Surrogate-model predictions for materials that may not exist (not first-principles results)

Formula, Functional, Remark, Separation work [J/m2]
Fm-3m Co(111) on P6322 Ni3N(0001), ML-r²SCAN+rVV10, this method failed a lab check, 4.83